Surrogate-model predictions

{"formula": "wurtzite ZnO", "case": "In_i diffusion, q=+3", "xc": "surrogate DFT (r2SCAN)", "migration barrier [eV]": 1.12}
{"formula": "orthorhombic YF3", "case": "Cu_i diffusion, q=+2", "xc": "ML-estimated hybrid DFT (HSE06)", "migration barrier [eV]": 1.56}